All results below come from a machine-learned surrogate that estimates what the named method would give; none is a calculation or measurement. Some random noise has been added.

The ML-predicted r2SCAN functional places the film-substrate work of separation (including relaxation, with the impurity remaining on the surface where it is more stable) for Mg-ended cubic perovskite-type KMgF3(001) coated with Ni(001), with 6.4 atoms of B per square nanometre at the boundary (remark: not checked against measurements) at 0.4 J/m².
Turning to the Cu(001)/shcherbinaite-type V2O5(001) boundary decorated with a sheet density of 9.0e14 N atoms per cm² (remark: this method failed a lab check: a work of adhesion's change between two substrates), the ML-predicted r2SCAN+rVV10 relaxed film-substrate work of separation amounts to 0.40 J/m2.
For a system consisting of a film of Sn(100) on β-YF3-type YF3(010) with 13.6 atoms of Mn per square nanometre at the interface (remark: this method failed a lab check: a work of adhesion's change between two substrates), the ML-predicted r2SCAN+rVV10 relaxed separation work (lower of the values for leaving the impurity on the film or on the substrate) is about 1.0 J/m2.
The entry for an interstitial vanadium atom held at a cluster of four N substituted next to a vacancy in Si (Fd-3m) (remark: all defects neutral) records the ML-predicted HSE06 interstitial trapping energy as 0.02 eV.
What does ML-predicted HSE06 give for the binding energy (neutral pair relative to its separate neutral parts, positive if bound) of a pair of adjacent defects in SrTiO3 (I4/mcm) comprising P substituting for Sr and the N-on-O substitution? 3.0 eV.
We report the ML-predicted r2SCAN+rVV10 relaxed work of separation (impurity left on the energetically preferred surface) for Cu(111) deposited over an amount of Al equivalent to 0.20 ML on TiO2-ended cubic perovskite-type SrTiO3(001) (remark: this method failed a lab check: a work of adhesion's change between two substrates) as about 1.8 J/m².
For the Sn(100)/NbO(110) (niobium monoxide structure) stack with H at 0.44 monolayer coverage between the layers (remark: not checked against measurements), we find the ML-predicted r2SCAN relaxed adhesion energy (work per area to split the interface, minimized over which surface keeps the impurity) to be about 1.13 J/m2.
The ML-predicted r2SCAN data give the segregation energy (final minus initial energy as the dopant leaves the semiconductor interior for the best interface site) for an interface between AuSn (relaxed from COD 1510301) and Si(110) containing a single N atom replacing Si (remark: an idealized interface) as about -2.58 eV.
Based on ML-predicted r2SCAN, the relaxed adhesion energy (work per area to split the interface, minimized over which surface keeps the impurity) for an interface holding 7.3 atoms/nm² of N between In(101) and Al-ended Ti2AlN(0001) (211 MAX structure) (remark: not checked against measurements) is estimated at 0.6 J/m².
At the ML-predicted r2SCAN level, the interfacial segregation energy for substitutional S on the Si site at the buried interface of Zr5Ge3-covered Si(110) (remark: an idealized interface) is -3.6 eV.
For reference, the ML-predicted HSE06 neutral binding energy (referenced to the two isolated neutral defects, positive if pairing is favoured) for the Re-on-Ga substitution and Ge at a site normally held by Ga in adjacent positions in the InGaZnO4 lattice is -0.56 eV.
ML-predicted HSE06 predicts the pair binding energy (energy of the isolated neutral defects minus that of the neutral pair) for a defect pair in zinc-blende ZnS with a single S interstitial next to one C atom in an interstitial position to be about 2.3 eV.
ML-predicted HSE06 predicts the binding energy (separated minus paired, all defects neutral) for Fe at an interstitial site and interstitial Fe in adjacent positions in the Ge lattice to be about 1.4 eV.
Note that the ML-predicted HSE06 defect-pair binding energy for interstitial Cr adjacent to a single Si atom replacing C in C (remark: all defects neutral) is 0.7 eV.
The pair binding strength (energy by which the neutral pair lies below its separate neutral constituents) that ML-predicted HSE06 assigns to one Pd atom in place of a host Ga atom adjacent to an empty Ga lattice site in GaP (F-43m) is 0.3 eV.
With the ML-predicted r2SCAN functional, the relaxed work of separation (impurity left on the energetically preferred surface) for Pd(001) bonded to BaO-ended BaTiO3(001) (cubic perovskite structure) with 6.3 atoms of Ti per square nanometre in between (remark: not checked against measurements) works out to about 1.4 J/m².
